Estimates for ideal, clean interfaces

We ran ML-r2SCAN+rVV10 on a BaMoO3(111)/V3Sb(100) stack and found that its work of separation (WoS) is 2.96 J/m^2.
When a GaAs(100)/SrTiO3(110) stack is calculated with ML-r2SCAN+rVV10, the work of separation (WoS) is 0.84 J/m^2.
When a tetragonal MoO2(101)/Ti6O(0001) stack is calculated with ML-r2SCAN+rVV10, the work of separation (WoS) is 5.15 J/m^2.
When a Co2MnAl(100)/LaOS(201) stack is calculated with ML-r2SCAN+rVV10 (remark: this method failed a lab check: work of separation), the work of separation (WoS) is 1.86 J/m^2.